Surrogate-model predictions

Crystal, Symmetry, Case, Theory, Remark, (+/2+) charge transition level above the VBM [eV]
alpha-Al2O3, R-3c, "interstitial K next to interstitial vanadium (V, which isn't a vacancy)", surrogate hybrid DFT (HSE06), shallow levels aren't counted, 5.76